# Approximate values from a learned model for materials that may not exist (not simulated directly)

ML-DFT-r2SCAN predicts that Hf5C4N (R-3m) has a reflectivity for light of wavelength 650 nm of 35.5 %. ML-DFT-r2SCAN predicts that Sr4NiCo3 (P4/mmm) has a L* of 75.2. ML-r²SCAN+rVV10 gives C12H12BN8Tl (P-1) a ZPE of 205 meV per atom. ML-r²SCAN + spin-orbit coupling predicts that Mg4PoSe3 (P-3m1) has a SOC-induced valence-band spin splitting of 0.00 meV. ML-r²SCAN+rVV10 gives ScTe6MoSe (C2/m) a reflectivity for light of wavelength 633 nm of 45.0 %. ML-DFT-r2SCAN gives Al3GaFe4La2 (P-4m2) an ε″ (interband, 1 eV) of 39.3. ML-DFT-r2SCAN predicts that Y2PdGe2 (P4/mbm) has a universal elastic anisotropy index of 0.52. ML-r²SCAN+U and HSE06 gives Sc2SrF8 (C2) a largest piezoelectric energy harvesting (PEH) figure of merit of 8.24 GPa. ML-DFT-r2SCAN predicts that GaLi3Mg12 (P4/mmm) has an ε″ (interband, 2 eV) of 11.1. ML-DFT-r2SCAN predicts that AuNi2Sc5 (I4/mcm) has an rms Fermi velocity ⟨v_F²⟩^(1/2) of 1.79 ×10⁵ m/s. ML-r²SCAN+rVV10 shifted to the HSE06 gap predicts that UFr3Cl6 (C2/m) has a V-number of 20.5. ML-DFT-r2SCAN gives Pd7Ca2O16 (R-3) an average phonon frequency ⟨ω⟩ of 388 1/cm. ML-DFT-r2SCAN predicts that LiTmS2 (R-3m) has a m*_DOS,h of 2.56 m_e. ML-r²SCAN+U gives Mn2AcBa3O8 (Amm2) an ε″ (interband, 1 eV) of 2.37. ML-DFT-r2SCAN gives Pd2Zr2La3Ge4 (Immm) a smallest principal plasma frequency of 1.42 eV. ML-r²SCAN+rVV10 gives TiAlTe4 (P2/m) a L* of 67.1.